Surrogate-model predictions

We ran surrogate r2SCAN+rVV10 on P63/mmc MoTe2(0001) on P63/mmc BaAgSb(0001) and found that its ideal work of separation is 0.5 J/m². We ran surrogate r2SCAN+rVV10 on a film of CuAu(101) on ZrSi(111) (remark: this method has passed no lab check, and failed one on pairs that react) and found that its ideal work of separation is 2.6 J/m². When P-421c Pd4S(001) on Fm-3m Ca(110) is calculated with surrogate r2SCAN+rVV10, the ideal work of separation is 3.4 J/m². When P63/mmc TiSe(10-10) deposited on Fm-3m Rb2O(100) is calculated with surrogate r2SCAN+rVV10 (remark: this method failed a lab check: work of separation), the ideal work of separation is 0.3 J/m².